A fitted model's guesses for real and hypothetical materials (not first-principles results):

[ML-r2SCAN] Sc4Sb2PTe (P2/m): plasma frequency = 3.4 eV
[ML-r2SCAN+rVV10] Te2S5 (P-1), point defect V(S)×, S-rich: formation energy = 0.2 eV
[ML-r2SCAN+rVV10 with HSE06 band edges] Ta(110) on InTaO4(010): electron barrier = 1.1 eV
[ML-r2SCAN] calcium phosphide (R-3c), at 300 K: isotopically pure lattice thermal conductivity = 5 W/(m K)
[ML-r2SCAN on a learned potential's paths] Ta4PC3 (P63/mmc), P migration by the interstitial mechanism, path: the easiest: migration barrier = 0.9 eV
[ML-r2SCAN+rVV10] BaPt2Bi2 (I4/mmm), neutral Bi vacancy, Bi-rich: formation energy = 1.1 eV
[ML-r2SCAN] Sc on top of GaAs(100): interface energy = -3.2 J/m²
[ML-HSE06] Be2Si2As3P (C2), point defect Ge(P) (remark: further charges may be stable): transition level above valence band (0/-1) = 0.4 eV